Surrogate-model predictions

Task: estimate the ML-r2SCAN+rVV10 result for the cubic ScAl3(111)/fcc Pt(100) interface.
Answer: interface separation energy 5.23 J/m2

Task: estimate the ML-r2SCAN+rVV10 result for I4/mcm CuAl2(101) on Im-3m W(111).
Answer: interface separation energy 4.29 J/m2

Task: estimate the ML-r2SCAN+rVV10 result for the orthorhombic Co2Si(100)/cubic BaS(100) interface (remark: this method failed a lab check: work of separation).
Answer: interface separation energy 1.57 J/m2

Q: What does ML-r2SCAN+rVV10 give for the orthorhombic RuB2(100)/rhombohedral RbTmO2(10-14) interface (remark: this method failed a lab check: work of separation)?
A: The interface separation energy is 1.13 J/m2.